Estimated by a model fitted to DFT

When Hf migration by the interstitial mechanism in ZnTe (F-43m) (zinc-blende, charge +2) is calculated with ML-predicted DFT (r2SCAN), the migration barrier is 1.52 eV.

We ran ML-predicted hybrid DFT (HSE06) on the bismuth–vacancy pair moving on the silicon sublattice in 3C-SiC (F-43m, #216) (doubly negative) and found that its migration barrier is 3.85 eV.

We ran ML-DFT (r2SCAN) on the lanthanum–vacancy pair moving on the silicon sublattice in diamond-cubic Si (Fd-3m, #227) (singly positive) and found that its migration barrier is 2.68 eV.